ML-r2SCAN+rVV10 gives bilayer Lu2As2Te5 (remark: this method failed a lab check) a work of separation W_sep of 0.336 J/m².
ML-r2SCAN+rVV10 gives bilayer SiS2 (remark: this method failed a lab check) a work of separation W_sep of 0.232 J/m².